Estimates, from a fitted model

For each compound: ML-estimated heat of formation [eV/atom]; ML-estimated θ_D [K]
B₂SO₂ (P3̄m1, trigonal) is -1.9 329
Sr₆InN₅ is -0.73 302
CaSnDy₄Ti₄O₁₇ is -3.4 521
CaPb₂O₅ is -1.6 318
H₄BrO₄F is -0.48 262
O2Br is 0.04 200
Cs₂CdF₄ (I4/mmm, tetragonal) is -2.8 212
Ba₂Li₃SbH₂O₇ is -2.2 370
OMn₂ is -1.2 441
PdMo₂O₇ (P2₁/c, monoclinic) is -1.7 268
NaGeO₂ is -1.9 392
Ru2HfBi is -0.41 282
LaMn₂ is -0.03 215
Hf2Co3O7 is -2.5 446
Ir5Ge7 is -0.33 245
IrC₃O₃ (P2₁/c, monoclinic) is -0.68 221
MnSnNi is -0.22 306
Ge₂Hg₆O₇ is -1.0 187
In₂SiO₅ is -2.4 464
GaNiIr is -0.36 287
SrSiGaS₄F is -1.8 315
Rb₂Ge₂B is -0.16 180
MgGe₂ is -0.12 302
NaFe(SO₄)₂ is -1.7 436
ZrGe₃ is -0.53 407
SrSiF6 is -3.8 368
RhC₂ is 0.32 535
BaCePr4O9 is -3.6 363
CaSn₂O₅ is -2.3 462
Ag₂B₂S₁₃Yb₆ is -1.5 260
LuInO₃ is -2.9 399
Hg₃PS₄Br (P6₃mc, hexagonal) is -0.35 158